Estimated by a model fitted to DFT

Within ML-predicted r²SCAN+rVV10, tetragonal TiAl(101) covered by tetragonal Hf3Si2(110) is found to have a work of separation per unit area of 3.77 J m⁻². Within ML-predicted r²SCAN+rVV10, cubic ZnS(110) covered by cubic V3Ge(110) (remark: this method failed a lab check: work of separation) is found to have a work of separation per unit area of 2.61 J m⁻².